Compound	Functional	Remark	Static dielectric constant
amorphous Se44Zn44Ga12 oxide	ML-r2SCAN meta-GGA	a learned potential made the glass	10.2
melt-quenched amorphous Al-Si-O-N (cation ratio Al:Si = 55:45, N/(N+O) = 0.59)	ML-r2SCAN meta-GGA	a learned potential made the glass	8.8